## RhCuSn [P63/mmc, No. 194]
ML-DFT-r2SCAN results
resistivity at 300 K: 15.2 μΩ cm